ML estimates for known or invented materials (not calculations).

[ML-r2SCAN] Ag6ZnY9La3 (Pmmm, no. 47): formation energy per atom = -0.21 eV/atom
[ML-r2SCAN] Pr12Re5C15 (P-62m): bulk elastic modulus = 116 GPa
[ML-r2SCAN] Ga2Cu2Ta (I4/mmm, no. 139): ωp = 5.21 eV
[ML-r2SCAN with HSE06 band edges] VP–AlSb (001) interface (remark: this method failed a lab check): barrier height ΦBn = 1.00 eV
[ML-HSE06] Se10H16CoO10 (P-1, no. 2): estimated bandgap energy = 2.67 eV
[ML-r2SCAN] Au21Er2B6(100) (Fm-3m, no. 225): surface formation energy = 1.01 J/m²
[an ML model of the study of adsorption in HSE06 (starting from r2SCAN's structures)] ZnMn2Mg13(31-1) (C2/m, no. 12): H adsorption energy (HSE06) = -0.30 eV
[ML-r2SCAN+rVV10 with HSE06 band edges] AlInSb2 (I-42d, no. 122), antimony self-interstitial (remark: further charges may be stable): (-/0) defect level above the top of the valence band = 0.77 eV
[ML-r2SCAN+U, with HSE06's ε∞] vanadium(II) phosphate (P4332, no. 212): static dielectric constant ε0 = 6.9
[ML-r2SCAN+rVV10] CsC6O3NH2F2 (P-1): average electron effective mass = 6.1 m_e
[ML-r2SCAN] BiYS3(100) (Pnma, no. 62): surface formation energy = 0.44 J/m²
[ML-r2SCAN+D3] amorphous Sb15Ge5Se62Te18 (remark: a learned potential made the glass): energy of formation = -0.04 eV/atom